Estimated by a model fitted to DFT

Q: What does ML-HSE06 give for interstitial nickel adjacent to a strontium atom occupying a hafnium lattice site (Ni_i–Sr_Hf) in m-HfO2?
A: The Eb (EF at midgap, isolated defects minus complex) is 0.88 eV.